Please note that all values here are machine-learned estimates of the indicated method's results, not actual calculations or measurements. Some random noise has been added.

Note on the In_Ge-Ga_Si associate in zinc-blende SiGe (ordered alloy phase): binding energy (positive if they attract) (between neutral defects) with surrogate DFT-HSE06 is 0.0 eV.
The surrogate DFT-HSE06 result for the interstitial trapping energy of an interstitial Cr atom trapped by a dopant-vacancy complex of composition N2V in diamond-cubic Ge (remark: all defects neutral) is 3.3 eV.
[surrogate DFT-r2SCAN] The interface segregation energy for Sr (fcc) on Ge(100) with a substitutional As atom at the interface (remark: an idealized interface) is about -1.8 eV.
Within surrogate DFT-HSE06, the binding energy (positive if they attract) (between neutral defects) for interstitial Ta next to interstitial Zn in zinc-blende SiGe (F-43m, an ordered alloy) comes to 0.9 eV.
The surrogate DFT-HSE06 value of the binding energy of the complex (neutral defects, positive = bound) for the S_N–Sb_N pair in h-BN (P6_3/mmc) is 1.07 eV.
